Values estimated by a neural network:

- monoclinic SnSeO2 (space group P2/c): ML-r²SCAN+U bulk modulus (K) 34 GPa